Wherever a method is named below, the value is a machine-learned estimate of what it would give, not a calculation or measurement. Some random noise has been added.

The surrogate r2SCAN result for the impurity-modified work of separation of the Ti(0001)/rutile-type ZnF2(100) stack with 5.5e14 atoms/cm² of S between the layers (remark: not checked against measurements) is 1.8 J/m2.
The surrogate r2SCAN number for the separation energy per unit area (after relaxation, impurity kept on the side that minimizes the energy) of CuZn(110)/MgO(110) (rock salt structure) with N at a coverage of 0.58 ML between film and substrate (remark: not checked against measurements) is 1.0 J/m².
The surrogate HSE06 data give the interstitial trapping energy for Li at an interstitial site trapped by a vacancy whose nearest neighbours include one Te in germanium (remark: all defects neutral) as 1.6 eV.
Evaluating the neutral-pair binding energy for an interstitial C atom with N substituting for O as its nearest neighbour in rutile SnO2 with surrogate HSE06 gives 2.94 eV.
